A fitted model's guesses for possibly hypothetical materials (not first-principles results)

We ran ML-r²SCAN with HSE06's shift on amorphous silicon barium aluminum oxynitride (Si0.73Ba0.14Al0.13O0.312N0.989) (remark: a learned potential made the glass; this method failed a lab check) and found that its predicted Tauc-plot optical bandgap is 4.38 eV.
When a-Ga0.48Se0.46Si0.06 is calculated with ML-r²SCAN with HSE06's shift (remark: a learned potential made the glass; this method failed a lab check), the predicted Tauc-plot optical bandgap is 1.42 eV.
When a-Hf0.66Zr0.22Al0.12O1.94 is calculated with ML-r²SCAN with HSE06's shift (remark: a learned potential made the glass; this method failed a lab check), the predicted Tauc-plot optical bandgap is 5.35 eV.
When a-Sn0.52Sb0.38As0.1 is calculated with ML-r²SCAN with HSE06's shift (remark: a learned potential made the glass; this method failed a lab check), the predicted Tauc-plot optical bandgap is 0.27 eV.